Bi2Se3(0001)/Hf(0001) stack by ML-r2SCAN+rVV10 (remark: this method failed a lab check) => work of separation 2.70 J/m²
Ru(10-10)/Sn(100) stack by ML-r2SCAN+rVV10 (remark: this method failed a lab check) => work of separation 3.41 J/m²